These calculated values have been blurred a little, so none is exact

monoclinic HfO2 [P21/c], diffusion of the Ta_Hf-Vac_Hf complex, 3- charge state | approximate r2SCAN meta-GGA | ΔEm ([0 0 1] direction) 3.74 eV
wurtzite GaN [P63mc], calcium dopant on a gallium site adjacent to a lithium dopant on a gallium site | approximate HSE06 hybrid DFT (remark: the host may rearrange around Ca_Ga–Li_Ga(0)) | E_bind (positive = bound) for Ca_Ga^{×} + Li_Ga^{×} -> (Ca_Ga-Li_Ga)^{×} 1.85 eV